compound  symmetry  method  modulus of elasticity in shear [GPa]
PdSeS  R-3m  ML-r²SCAN+rVV10  24.0
β-BaF₆Zr  -  ML-r²SCAN+rVV10  31.2
H₃InKS₃  R3̄, rhombohedral  ML-r²SCAN+rVV10  7.2
Ag5Au2Zn5  C2/m  ML-r2SCAN  26.7
IrK₂Te₅  I4/mcm, tetragonal  ML-r2SCAN  11.9
Bi₂PtSr₃  Pnma, orthorhombic  ML-r2SCAN  20.9
HfK₄Pd₅  P4/mmm, tetragonal  ML-r2SCAN  14.7
Sn₉Zn₇  F4̄3m, cubic  ML-r²SCAN+rVV10  15.9
Cs₂N₂Te  R3̄m, rhombohedral  ML-r²SCAN+rVV10  6.3
Ba₂Ir₃O₉  I23, cubic  ML-r2SCAN  51
As₂CdMgZn  P4₂/nmc, tetragonal  ML-r2SCAN  26.4
Cu2WPt3Al3  Cc  ML-r2SCAN  73
Cd₃F₂₄Rh₁₆Zn₂₁  I4/mmm, tetragonal  ML-r2SCAN  38.9
Co₂GeZr  P6₃/mmc, hexagonal  ML-r2SCAN  79
Li6PdH8  Fm-3m  ML-r2SCAN  31.2
GaMg₂Ni₃  R3̄m, rhombohedral  ML-r2SCAN  68
CoMg₂RhSb₂  Ibam, orthorhombic  ML-r2SCAN  39.6
CuHf₅Rh₄  P4/mmm, tetragonal  ML-r2SCAN  42.6
K2Mg3SnP4  Cm  ML-r2SCAN  21.7
Al₈MgPd₄  I4/mmm, tetragonal  ML-r2SCAN  63
Co₃In₄Ni₉Sn₄  C2/m, monoclinic  ML-r2SCAN  54
CuSe  Pmmn, orthorhombic  ML-LDA  17.7
AuBeAlSi2Te7  P61  ML-r2SCAN  16.9
Au₆LaPd₂  C2/m, monoclinic  ML-r2SCAN  27.2
HgN₂Sr₂  Cmc2₁, orthorhombic  ML-r²SCAN+rVV10  32.2
CaRu₄Sr  P6₃/mmc, hexagonal  ML-r²SCAN+rVV10  40.3
Er3Al3Co11B5  Pmn21  ML-r2SCAN  116
Sr5LaSnSbO10  Pmc21  ML-r2SCAN  41.9
Al₂NbO₉Sr₃  P3̄m1, trigonal  ML-PBEsol  105
Al₂Pd₉Ta  C2/m, monoclinic  ML-r2SCAN  70
Al₈Mn₄Tb  I4/mmm, tetragonal  ML-r2SCAN  84
ZrTi2NbZn2Pd2  P4mm  ML-r2SCAN  45.8